# Approximate values from a learned model for real and hypothetical materials

When calcium vacancy migration in CaO7Sb4 (space group C2/c) (ion charge: 2, path: the easiest) is calculated with ML-r²SCAN on a learned potential's paths, the migration energy ΔEm is 1.84 eV.
When lead vacancy migration in O12Pb4Si3Zr (space group I4mm) (ion charge: 2, path: the easiest) is calculated with ML-r²SCAN on a learned potential's paths, the migration energy ΔEm is 2.66 eV.
When copper vacancy migration in Cu3PSe4 (space group Pmn21) (ion charge: 1, path: the easiest) is calculated with ML-HSE06 on a learned potential's paths, the migration energy ΔEm is 0.70 eV.
We ran ML-HSE06 on a learned potential's paths on Tb migration by the vacancy mechanism in Tb2O2(CN2) (space group P-3m1) (charge: 3, path: the easiest) and found that its migration energy ΔEm is 2.78 eV.
We ran ML-r²SCAN on a learned potential's paths on Sr migration by the vacancy mechanism in Sr3Cu2Mo4O16 (space group P-4) (charge: 1, path: the easiest) and found that its migration energy ΔEm is 1.50 eV.
We ran ML-r²SCAN on a learned potential's paths on Eu migration by the vacancy mechanism in EuY2TaO7 (space group Cmcm) (charge: 2, path: the easiest) and found that its migration energy ΔEm is 2.59 eV.
When diffusion of interstitial zinc in ScZn2 (space group R-3m) (path: the easiest) is calculated with ML-r²SCAN on a learned potential's paths, the migration energy ΔEm is 0.22 eV.
When diffusion of interstitial yttrium in Co3GaY2 (space group R-3m) (path: the easiest) is calculated with ML-r²SCAN on a learned potential's paths, the migration energy ΔEm is 0.52 eV.
When diffusion of interstitial arsenic in AsCd (space group Pbca) (ion charge: 2, path: the easiest) is calculated with ML-HSE06 on a learned potential's paths, the migration energy ΔEm is 0.51 eV.
We ran ML-r²SCAN+rVV10 on a learned potential's paths on diffusion of interstitial tellurium in SbTe7Y4 (space group P-4m2) (path: the easiest) and found that its migration energy ΔEm is 0.33 eV.
When vanadium vacancy migration in CuInS8V4 (space group I-4m2) (ion charge: 1, path: the easiest) is calculated with ML-HSE06 on a learned potential's paths, the migration energy ΔEm is 1.35 eV.
When diffusion of interstitial oxygen in Bi2Ca6O (space group Fm-3m) (path: the easiest) is calculated with ML-r²SCAN on a learned potential's paths, the migration energy ΔEm is 1.06 eV.
When Tc migration by the interstitial mechanism in Nb3Tc (space group Fm-3m) (path: the easiest) is calculated with ML-r²SCAN on a learned potential's paths, the migration energy ΔEm is 0.42 eV.
When iron vacancy migration in FePdPt (space group I4mm) (path: the easiest) is calculated with ML-r²SCAN on a learned potential's paths, the migration energy ΔEm is 0.99 eV.
When ruthenium vacancy migration in MgNb3Ru4 (space group I4/mmm) (path: the easiest) is calculated with ML-r²SCAN on a learned potential's paths, the migration energy ΔEm is 2.63 eV.
We ran ML-HSE06 on a learned potential's paths on oxygen vacancy migration in GaO4Ta (space group P2/c) (ion charge: -2, path: the easiest) and found that its migration energy ΔEm is 1.34 eV.
We ran ML-r²SCAN+rVV10 on a learned potential's paths on Hg migration by the vacancy mechanism in Tl2HgSiS4 (space group I-42m) (charge: 1, path: the easiest) and found that its migration energy ΔEm is 0.73 eV.
When diffusion of interstitial silicon in LuSi (space group Cmcm) (path: the easiest) is calculated with ML-r²SCAN on a learned potential's paths, the migration energy ΔEm is 0.77 eV.
When diffusion of interstitial zinc in C6Ca2Zn (space group P-3m1) (path: the easiest) is calculated with ML-r²SCAN on a learned potential's paths, the migration energy ΔEm is 0.47 eV.
When diffusion of interstitial copper in CuSb2Se6 (space group C2/m) (ion charge: 2, path: the easiest) is calculated with ML-r²SCAN on a learned potential's paths, the migration energy ΔEm is 0.48 eV.
When diffusion of interstitial zinc in SZn (space group F-43m) (ion charge: 2, path: the easiest) is calculated with ML-HSE06 on a learned potential's paths, the migration energy ΔEm is 0.69 eV.
When O migration by the vacancy mechanism in Nd2O2(CN2) (space group P-3m1) (charge: -2, path: the easiest) is calculated with ML-HSE06 on a learned potential's paths, the migration energy ΔEm is 0.60 eV.
We ran ML-r²SCAN on a learned potential's paths on sodium vacancy migration in FeNaO7P2-II (ion charge: 3, path: the easiest) and found that its migration energy ΔEm is 0.89 eV.
When sulfur vacancy migration in As2S3 (space group R-3m) (ion charge: -2, path: the easiest) is calculated with ML-HSE06 on a learned potential's paths, the migration energy ΔEm is 0.60 eV.
When Rh migration by the vacancy mechanism in NiRh4Pt5 (space group Pmmm) (path: the easiest) is calculated with ML-r²SCAN on a learned potential's paths, the migration energy ΔEm is 1.61 eV.
We ran ML-r²SCAN on a learned potential's paths on oxygen vacancy migration in C17H12N2O3 (space group Cc) (ion charge: -2, path: the easiest) and found that its migration energy ΔEm is 1.09 eV.
When holmium vacancy migration in Chevrel phase HoMo6Se8 (path: the easiest) is calculated with ML-r²SCAN on a learned potential's paths, the migration energy ΔEm is 1.64 eV.
We ran ML-r²SCAN on a learned potential's paths on arsenic vacancy migration in As3GaO9 (space group Cc) (ion charge: 2, path: the easiest) and found that its migration energy ΔEm is 1.65 eV.
We ran ML-HSE06 on a learned potential's paths on sulfur vacancy migration in Bi2STe2 (space group R-3m) (ion charge: -2, path: the easiest) and found that its migration energy ΔEm is 1.46 eV.
We ran ML-HSE06 on a learned potential's paths on Sr migration by the vacancy mechanism in Sr4CaV2Bi2O13 (space group P-1) (charge: 2, path: the easiest) and found that its migration energy ΔEm is 1.49 eV.
We ran ML-HSE06 on a learned potential's paths on diffusion of interstitial lithium in Br4CdLiRb (space group Imma) (ion charge: 1, path: the easiest) and found that its migration energy ΔEm is 0.11 eV.
We ran ML-HSE06 on a learned potential's paths on In migration by the vacancy mechanism in In4TaF9 (space group P-43m) (charge: 2, path: the easiest) and found that its migration energy ΔEm is 0.31 eV.